Rough figures, taken from calculations and perturbed at random

Crystal, Space group, System, Functional, Remark, Result
quartz-type GeO2, -, vacancy left by a missing Ge atom in the first coordination shell of P occupying one Ge site, approximate HSE06, the host may rearrange around P_Ge–v_Ge(0); P_Ge–v_Ge can rearrange into a lower defect; v_Ge can rearrange into a lower defect, neutral-state association energy 4.24 eV
monoclinic HfO2, -, Zr substituting for Hf and one C atom in place of a host O atom on neighbouring sites, approximate HSE06, -, binding energy of the complex formed via C_O(-2) + Zr_Hf(0) → C_O–Zr_Hf(-2) 0.41 eV
wurtzite AlN, -, Ga on Al's site next to a vacancy of N, approximate HSE06, -, binding energy for Ga_Al(0) + v_N(+3) → Ga_Al–v_N(+3) 0.32 eV
bixbyite In2O3, -, Ga_In-N_O complex, approximate HSE06, -, binding energy in the neutral charge state 0.66 eV
wurtzite GaN, -, complex of the Be_i defect and Cd at a site normally held by Ga at nearest-neighbour separation, approximate HSE06, -, binding energy (positive if they attract) (Cd_Ga(-1) + Be_i(+2) → Cd_Ga–Be_i(+1)) 0.96 eV
diamond cubic Si, Fd-3m, copper atom at an interstitial site beside germanium replacing a silicon atom, approximate HSE06, -, binding energy (positive if they attract) (Ge_Si(0) + Cu_i(0) → Ge_Si–Cu_i(0)) 0.08 eV
C, Fd-3m, 1NN complex of the C_i defect with N at a site normally held by C, approximate HSE06, -, association energy for N_C(+1) + C_i(0) → N_C–C_i(+1) 2.96 eV
β-Ga2O3, C2/m, nearest-neighbour configuration of an extra Li atom between lattice sites and substitutional Be on the Ga site, approximate HSE06, -, binding energy (positive if they attract) (Be_Ga(0) + Li_i(+1) → Be_Ga–Li_i(+1)) 0.71 eV
"Hf0.5Zr0.5O2 in hafnia's polar orthorhombic form, with Hf and Zr in alternate (001) planes", -, Ti-on-Hf substitution with the Y_Hf substitutional defect as its nearest neighbour, approximate HSE06, -, charge-conserving binding energy for Ti_Hf(0) + Y_Hf(0) → Ti_Hf–Y_Hf(0) 0.47 eV
A-La2O3, -, Ge_La-V_La complex, approximate HSE06, the host may rearrange around Ge_La–v_La(0); Ge_La–v_La can rearrange into a lower defect; the host may rearrange around v_La(-1), charge-conserving binding energy for Ge_La(+1) + v_La(-1) → Ge_La–v_La(0) 0.43 eV
α-Al2O3, -, Mg atom occupying an Al site paired with Zr at an Al site, approximate HSE06, -, binding energy evaluated at the conduction band's bottom -0.02 eV
4H-SiC, -, interstitial N next to interstitial N, approximate HSE06, N_i can rearrange into a lower defect, neutral complex dissociation energy 2.45 eV